# Predictions of a model fitted to DFT for possibly hypothetical materials (not first-principles results)

ML-r²SCAN run on Mo3Ga5Th2N7 (space group P4/nmm, #129) finished: first (lowest) plasmon energy = 15.3 eV
ML-r²SCAN run on AuTiB3 (space group Cmcm, #63) finished: first (lowest) plasmon energy = 19.8 eV
ML-r²SCAN run on AlIn7Ga8Sn8 (space group P63/mmc) finished: first (lowest) plasmon energy = 12.6 eV
ML-r²SCAN run on Ti3BeN (space group Cmcm) finished: first (lowest) plasmon energy = 17.1 eV
ML-r²SCAN run on Nb3Sn7As6Rh6 (space group Pnma) finished: first (lowest) plasmon energy = 18.5 eV
ML-r²SCAN run on BiZrNi5 (space group P4/mmm, #123) finished: first (lowest) plasmon energy = 14.5 eV
ML-r²SCAN run on Ba2ZnInIr2 (space group P3m1) finished: first (lowest) plasmon energy = 9.0 eV
ML-r²SCAN run on Au3RuHf4 (space group I4/mmm, #139) finished: first (lowest) plasmon energy = 13.3 eV
ML-r²SCAN run on MoIrTi2 (space group P63/mmc, #194) finished: first (lowest) plasmon energy = 11.7 eV
ML-r²SCAN run on Nb4VHf (space group C2/m, #12) finished: first (lowest) plasmon energy = 11.1 eV
ML-r²SCAN run on RuBiPO (space group P4/nmm, #129) finished: first (lowest) plasmon energy = 16.3 eV
ML-r²SCAN run on Sn3CuZn8 (space group P3m1) finished: first (lowest) plasmon energy = 13.1 eV
ML-r²SCAN run on IrVCr2 (space group Immm, #71) finished: first (lowest) plasmon energy = 12.2 eV
ML-r²SCAN run on AsAlP (space group P4/nmm, #129) finished: first (lowest) plasmon energy = 14.0 eV
ML-r²SCAN run on Pu2N2S (space group I4/mmm, #139) finished: first (lowest) plasmon energy = 17.2 eV
ML-r²SCAN run on AuCuCa (space group C2/m, #12) finished: first (lowest) plasmon energy = 8.9 eV
ML-r²SCAN run on Rh2InY2 (space group Immm, #71) finished: first (lowest) plasmon energy = 12.3 eV
ML-r²SCAN run on Ag7MgSr2 (space group P-4m2, #115) finished: first (lowest) plasmon energy = 7.2 eV
ML-r²SCAN run on La2Pt2Zn3 (space group C2/m) finished: first (lowest) plasmon energy = 12.5 eV
ML-r²SCAN run on Zr6Os7Al16 (space group Fm-3m) finished: first (lowest) plasmon energy = 19.6 eV
ML-r²SCAN run on Zn2Au2ScGe (space group P-3m1, #164) finished: first (lowest) plasmon energy = 13.0 eV
ML-r²SCAN run on Ca6In5Ga2Ge12Ir9 (space group P-4m2, #115) finished: first (lowest) plasmon energy = 15.6 eV
ML-r²SCAN run on AlSi (space group Cm) finished: first (lowest) plasmon energy = 16.2 eV
ML-r²SCAN+rVV10 run on La12Sr4Ba2N3 (space group Immm, #71) finished: first (lowest) plasmon energy = 9.0 eV